Estimated by a model fitted to DFT

1. tetragonal Y₂BiO₂(101)/hexagonal Ru(0001) stack: ML-estimated r2SCAN+rVV10 work of separation per unit area 1.93 J/m²
2. Fm-3m ScSe(100) on Pnnm FeP2(101): ML-estimated r2SCAN+rVV10 (remark: this method failed a lab check: work of separation) work of separation per unit area 2.17 J/m²
3. monoclinic Ag₂SiS₃(101̄)/cubic BAs(111)A stack: ML-estimated r2SCAN+rVV10 work of separation per unit area 0.81 J/m²
4. hexagonal Pm(0001)/rhombohedral Cr₂O₃(0001) stack: ML-estimated r2SCAN+rVV10 (remark: this method failed a lab check: work of separation) work of separation per unit area 2.87 J/m²
5. film of Os(0001) on PtSi(011): ML-estimated r2SCAN+rVV10 (remark: this method has passed no lab check, and failed one on pairs that react) interface separation energy 3.67 J/m²
6. Fd-3m ZnAl2O4(100) on I4/mmm Ca2ZnN2(001): ML-estimated r2SCAN+rVV10 work of separation per unit area 1.64 J/m²
7. Pnma Ca2Si(100) on Pmn21 Te2SO7(010): ML-estimated r2SCAN+rVV10 work of separation per unit area 0.98 J/m²
8. hexagonal AuSn(101̄1)/cubic K(111) stack: ML-estimated r2SCAN+rVV10 work of separation per unit area 1.22 J/m²
9. cubic ScPt₃(111)/cubic TiRu(111) stack: ML-estimated r2SCAN+rVV10 work of separation per unit area 4 J/m²
10. monoclinic Ni₃Sn₄(001)/tetragonal AgLaOS(102) stack: ML-estimated r2SCAN+rVV10 (remark: this method failed a lab check: work of separation) work of separation per unit area 1.28 J/m²
11. hexagonal Ru(101̄1)/tetragonal NbPd₃(001) stack: ML-estimated r2SCAN+rVV10 work of separation per unit area 5.7 J/m²
12. W(110) [Im3̄m]/orthorhombic RuP₂(010) stack: ML-estimated r2SCAN+rVV10 (remark: this method failed a lab check: work of separation) work of separation per unit area 4.27 J/m²
13. Pnma PdSi(011) on Cmcm CaAg(001): ML-estimated r2SCAN+rVV10 work of separation per unit area 2.32 J/m²
14. cubic V₃Sb(110)/tetragonal Nb₅Se₄(110) stack: ML-estimated r2SCAN+rVV10 work of separation per unit area 3 J/m²
15. Fd-3m Bi2Ir2O7(100) on Pm-3m MgAu(100): ML-estimated r2SCAN+rVV10 work of separation per unit area 3.24 J/m²
16. rhombohedral SrZrN₂(101̄4)/cubic RuSi(110) stack: ML-estimated r2SCAN+rVV10 work of separation per unit area 1.86 J/m²